Estimates for ideal, clean interfaces

Formula  Functional  Remark  Result
film of cubic InP(111)B on cubic Na₂Se(111)  ML-r2SCAN+rVV10  -  ideal work of separation (W_sep) 0.7 J m-2
P-4m2 InGaSb2(100) [zincblende (110)] on Fm-3m Ar(111)  ML-r2SCAN+rVV10  -  ideal work of separation (W_sep) 0.13 J m-2
RuAl(110) on TiO2(110) (brookite structure)  ML-r2SCAN+rVV10  this method failed a lab check: a work of adhesion's change between two substrates  separation work 1.26 J m-2
film of cubic YZn(110) on tetragonal Li₂CN₂(101)  ML-r2SCAN+rVV10  this method failed a lab check: work of separation  ideal work of separation (W_sep) 0.83 J m-2
film of cubic YMg(110) on tetragonal Sn(100)  ML-r2SCAN+rVV10  -  ideal work of separation (W_sep) 2.07 J m-2
film of tetragonal TaAs(001) on orthorhombic NiGe(001)  ML-r2SCAN+rVV10  -  ideal work of separation (W_sep) 3.04 J m-2
film of hexagonal Ba₄Ta₂O₉(0001) on orthorhombic Na₂PtO₂(011)  ML-r2SCAN+rVV10  -  ideal work of separation (W_sep) 0.87 J m-2
Al(001) on a WB(112) substrate  ML-r2SCAN+rVV10  this method has passed no lab check, and failed one on pairs that react  separation work 3.02 J m-2
F-43m GaP(100) on I4/mmm Sr4As2O(001)  ML-r2SCAN+rVV10  -  ideal work of separation (W_sep) 1.2 J m-2
P63/mmc Co(10-10) on P-31m Ta2N(10-10)  ML-r2SCAN+rVV10  -  ideal work of separation (W_sep) 4.01 J m-2
Fm-3m Cu(110) on P21/m MoTe2(001)  ML-r2SCAN+rVV10  -  ideal work of separation (W_sep) 1.26 J m-2
film of hexagonal close-packed Lu(101̄1) on cubic ScNiSb(110)  ML-r2SCAN+rVV10  this method failed a lab check: work of separation  ideal work of separation (W_sep) 2.47 J m-2
film of cubic KMgF₃(100) on cubic IrP₃(100)  ML-r2SCAN+rVV10  -  ideal work of separation (W_sep) 0.31 J m-2
film of inverse perovskite Ti₃InN(100) on orthorhombic SrHfO₃(010)  ML-r2SCAN+rVV10  this method failed a lab check: work of separation  ideal work of separation (W_sep) 3.01 J m-2
Fe(110) on a TiC(001) substrate  ML-r2SCAN+rVV10  this method has passed no lab check, and failed one on pairs that react  separation work 3.56 J m-2
film of orthorhombic CsO(011) on tetragonal ScPO₄(110)  ML-r2SCAN+rVV10  -  ideal work of separation (W_sep) 0.43 J m-2
P63/mcm Zr5Al3C(0001) on F-43m CuI(111)B  ML-r2SCAN+rVV10  this method failed a lab check: work of separation  ideal work of separation (W_sep) 1.4 J m-2
Cu₃Au(111) on a V-terminated V₃Si(001) substrate  ML-r2SCAN+rVV10  this method has passed no lab check, and failed one on pairs that react  separation work 3.73 J m-2
Pa-3 PdAs2(100) on Pm-3m TiRu(100)  ML-r2SCAN+rVV10  -  ideal work of separation (W_sep) 3.51 J m-2
film of fcc Cu(110) on trigonal HfSe₂(0001)  ML-r2SCAN+rVV10  this method failed a lab check: work of separation  ideal work of separation (W_sep) 0.99 J m-2
P21/c Pd7Se2(10-1) on Cmc21 K2Se3(010)  ML-r2SCAN+rVV10  this method failed a lab check: work of separation  ideal work of separation (W_sep) 1.34 J m-2
film of hexagonal Ti₂AlC(0001) on rhombohedral KBrO₃(112̄0)  ML-r2SCAN+rVV10  this method failed a lab check: work of separation  ideal work of separation (W_sep) 8.2 J m-2
film of cubic Ta₃Al₂C(100) on tetragonal WSi₂(001)  ML-r2SCAN+rVV10  -  ideal work of separation (W_sep) 4.34 J m-2
film of B2 TmTl(110) on hexagonal C(0001)  ML-r2SCAN+rVV10  -  ideal work of separation (W_sep) 0.86 J m-2
film of cubic Li₂AgSb(110) on tetragonal PbTiO₃(100)  ML-r2SCAN+rVV10  -  ideal work of separation (W_sep) 1.3 J m-2
film of rhombohedral RbIO₃(112̄0) on cubic PbSe(100)  ML-r2SCAN+rVV10  -  ideal work of separation (W_sep) 0.42 J m-2
P63/mmc Be(0001) on Fm-3m NaF(100)  ML-r2SCAN+rVV10  this method failed a lab check: work of separation  ideal work of separation (W_sep) 0.31 J m-2
C2/m CuAl(001) on Fm-3m K2PdCl6(111)  ML-r2SCAN+rVV10  this method failed a lab check: work of separation  ideal work of separation (W_sep) 1.3 J m-2
Cd(0001) on a CoSi(001) substrate  ML-r2SCAN+rVV10  this method has passed no lab check, and failed one on pairs that react  separation work 1.7 J m-2
film of bct In(101) on tetragonal Cu₂ZnSiTe₄(001)  ML-r2SCAN+rVV10  this method failed a lab check: work of separation  ideal work of separation (W_sep) 0.69 J m-2
film of orthorhombic Ni₂Si(101) on tetragonal Ta₂B(101)  ML-r2SCAN+rVV10  -  ideal work of separation (W_sep) 4.63 J m-2
film of face-centered cubic Ag(111) on orthorhombic FeAl₃Si₂(001)  ML-r2SCAN+rVV10  -  ideal work of separation (W_sep) 2.27 J m-2